Estimates, from a fitted model

Columns: ML-estimated stiffness coefficient C13 [gigapascals]; ML-estimated mean atomic volume [Å³]; ML-estimated bulk modulus [GPa]; ML-estimated thermal conductivity κ [W m⁻¹ K⁻¹]
germanium carbide: 73, 11.9, 198, 536
Pt3Ge: 183, 14.8, 229, 1.50
PbGeO4: 134, 11.5, 187, 12.1
F2: 2.73, 15.2, 4.01, 2.33
Yb0.9Gd0.1: 19.2, 40, 17.9, 1.29
CsYF4: 29.1, 18.5, 42.5, 1.89
Sr3TiB20: 22.9, 10.3, 163, 14.0